Zr8O13 in R-3, (10-11) surface
functional: ML-r2SCAN meta-GGA
γ_surf: 1.15 J m-2